formula	theory	remark	Young's modulus [GPa]
amorphous Al51Cr33La16 oxide	ML-r2SCAN+rVV10	a learned potential made the glass	92
Hf₀.₆Nb₀.₃₅Ni₀.₀₅ glass	ML-r2SCAN	a learned potential made the glass; the modulus is about 15% above a fully relaxed glass's	86
amorphous Ni71Hf17Si12 oxide	ML-r2SCAN+rVV10	a learned potential made the glass	110
Co₀.₅Zr₀.₃₁P₀.₁₉ glass	ML-r2SCAN	a learned potential made the glass; the modulus is about 15% above a fully relaxed glass's	146
amorphous In₀.₃₇P₀.₂₅Zn₀.₁₉Si₀.₁₉O₁.₇₅	ML-r2SCAN+rVV10	a learned potential made the glass	77
amorphous Ba₀.₃₁Al₀.₂₉Pb₀.₂₂Si₀.₁₈O₁.₃₂	ML-r2SCAN+rVV10	a learned potential made the glass	48
amorphous B₀.₄₄Mo₀.₃Si₀.₁₆W₀.₁	ML-r2SCAN	a learned potential made the glass; the modulus is about 15% above a fully relaxed glass's	249
amorphous P₀.₇₇Al₀.₁₄C₀.₀₉	ML-r2SCAN	a learned potential made the glass; the modulus is about 15% above a fully relaxed glass's	70
amorphous magnesium calcium yttrium oxynitride (Mg₀.₆₆Ca₀.₂₈Y₀.₀₆O₀.₁₈₇N₀.₅₆₂)	ML-r2SCAN+rVV10	a learned potential made the glass	89
amorphous Sn61Zn30Ge9 oxide	ML-r2SCAN+rVV10	a learned potential made the glass	116
amorphous silicon lanthanum zirconium oxynitride (Si₀.₄₁La₀.₃₇Zr₀.₂₂O₁.₅₅₆N₀.₁₇₃)	ML-r2SCAN+rVV10	a learned potential made the glass	90
amorphous Zn₀.₉Te₀.₁Ox	ML-r2SCAN+rVV10	a learned potential made the glass	82
amorphous Te₀.₄₇Ti₀.₂₉Al₀.₂₄O₁.₈₈	ML-r2SCAN+rVV10	a learned potential made the glass	68
amorphous B₀.₃₈Se₀.₃₂Te₀.₃	ML-r2SCAN+rVV10	a learned potential made the glass	27
amorphous B63Si16H10C11 at 2.195 g/cm³	ML-r2SCAN+rVV10	a learned potential made the glass	200
amorphous hafnium strontium oxynitride (Hf₀.₈₆Sr₀.₁₄O₁.₀₇N₀.₅₂₇)	ML-r2SCAN+rVV10	a learned potential made the glass	137